Neural-network predictions (not simulated directly):

1. hexagonal Ba₃N₃Sc (No. 194): ML-r2SCAN hole effective mass in the ab plane 1.54 m₀
2. rhombohedral AcBrMgSn (No. 166): ML-r2SCAN+rVV10 hole effective mass in the ab plane 1.08 m₀
3. tetragonal Na₂S₄U (No. 139): ML-r2SCAN+rVV10 hole effective mass in the ab plane 0.88 m₀
4. trigonal As₂K₂NaRb₃ (No. 156): ML-r2SCAN+rVV10 hole effective mass in the ab plane 3.3 m₀
5. trigonal In₂Mg₂O₅ (No. 144): ML-r2SCAN hole effective mass in the ab plane 5.8 m₀
6. Sr3HoRu2O9 (P63/mmc): ML-r2SCAN hole effective mass in the ab plane 4.9 m₀
7. trigonal AgF₆RbY (No. 149): ML-r2SCAN hole effective mass in the ab plane 20.3 m₀
8. rhombohedral BiLiS₂ (No. 166): ML-r2SCAN hole effective mass in the ab plane 0.87 m₀